# Learned estimates of DFT results for possibly hypothetical materials (not simulated directly)

compound, space group, method, remark, result
ordered SmNb₂Si₁.₅Ge₀.₅Ni, "P1̄, #2", "ML-r2SCAN, quasi-harmonic to first order", -, mean linear thermal expansion at 300 K by r2SCAN 7.8 10⁻⁶/K
IrTeSe₃, "P1̄, #2", ML-r2SCAN+rVV10, -, plasma frequency 1.89 eV
"In₀.₆₂₅Ga₀.₃₇₅As–Zn₀.₇₅Cd₀.₂₅S heterointerface, pseudomorphic on InAs(001)", -, ML-HSE06 + SOC, this method failed a lab check, electron barrier from the first layer into the second 0.57 eV
antiperovskite Sr₃BiN(100)/rhombohedral LiRhO₂(0001) interface, -, ML-r2SCAN+rVV10 with HSE06 band edges, -, valence offset (film less substrate) 2.61 eV
K2NiF4-type potassium tetrafluorozincate, -, ML-r2SCAN+rVV10, -, formation energy -2.93 eV per atom
Sr4Zr3Ti3O16, I-4m2, ML-r2SCAN meta-GGA, -, formation energy -3.51 eV per atom
Ir solute in Al at 700 K, -, ML-r2SCAN meta-GGA, -, free energy of segregation to grain boundaries -0.62 eV
K₃MgZn₂F₉, "P3̄m1, #164", ML-r2SCAN meta-GGA, -, hole mass 2.53 m_e